Estimates from a network trained on simulations for materials that may not exist:

compound & symmetry & method & cohesive energy [eV/atom] \\
\hline
MnAl2Ti2 & Immm & ML-r2SCAN meta-GGA & 4.22 \\
Tb3Fe2Si2Pt & P4/mbm & ML-r2SCAN meta-GGA & 5.33 \\
Ni2Ga3Al3Zr2 & P21/m & ML-r2SCAN meta-GGA & 4.53 \\
NbRb3TeS3 & Pnma & ML-r2SCAN+rVV10 & 3.98 \\
AlInCd2Ge2N6 & P1 & ML-r2SCAN meta-GGA & 4.03 \\
La2Ir3ZnAl4 & P-4m2 & ML-r2SCAN meta-GGA & 5.34 \\
SrLaMgTaO6 & Pc & ML-r2SCAN meta-GGA & 6.67 \\
AuYCaS3 & C2/m & ML-r2SCAN+rVV10 & 5.05 \\
Pt3PdZr2Si4 & P-4m2 & ML-r2SCAN meta-GGA & 6.08 \\
Yb4Ru7Sb6 & P-6m2 & ML-r2SCAN meta-GGA & 4.52 \\
Ag13Co3Hf3P4 & Pmmm & ML-r2SCAN meta-GGA & 3.86 \\
CsBe2AlSe4 & I-4 & ML-r2SCAN meta-GGA & 3.82 \\
CrF2 & P42/mnm & ML-r2SCAN meta-GGA & 4.46 \\
Ti2(CN2)N2 & P-1 & ML-r2SCAN+rVV10 & 6.36 \\
BaSrSi6Pd2 & Ama2 & ML-r2SCAN meta-GGA & 4.47 \\
ReMoTa2 & Fm-3m & ML-r2SCAN meta-GGA & 7.60 \\
Mg3Pt5Al & Pmc21 & ML-r2SCAN meta-GGA & 5.04 \\
LiMnO4H2 & Pm & ML-r2SCAN+rVV10 & 4.25 \\
Sn2In15Al4Ge15 & C2/m & ML-r2SCAN+rVV10 & 3.37 \\
La4BeSiSnB & P31m & ML-r2SCAN meta-GGA & 4.66 \\
InMnN & P1 & ML-r2SCAN meta-GGA & 3.77 \\
CuCaSb2 & P4/mmm & ML-r2SCAN+rVV10 & 3.43 \\
Be2ZnSe2S & C2/c & ML-r2SCAN meta-GGA & 3.76 \\
RhBi12O20 & I23 & ML-r2SCAN meta-GGA & 3.90 \\
C12H14Pa2O7S & P-1 & ML-r2SCAN+rVV10 & 5.35 \\
Al2Zn12LiCs & Cm & ML-r2SCAN+rVV10 & 1.91 \\
OsSr2LiF4 & P21/m & ML-r2SCAN meta-GGA & 4.99 \\
ordered YZn0.25Mg0.75 & Imm2 & ML-r2SCAN meta-GGA & 3.02 \\
Sc3Mg3Fe2Au & P31m & ML-r2SCAN meta-GGA & 3.49 \\
nitrosonium tetrafluoroborate & Pnma & ML-r2SCAN+rVV10 & 4.51 \\
LiBaO4F2 & Pm & ML-r2SCAN+rVV10 & 4.02 \\
Hf3Mg5 & P4/mmm & ML-r2SCAN+rVV10 & 3.71 \\